ML-r2SCAN+rVV10 predicts that PSeBr₉ (Ima2) has a compression modulus of 10.6 GPa.
ML-HSE06 predicts that Cs₂KC₃N₃ (I4/mmm) has a predicted E_gap of 6.24 eV.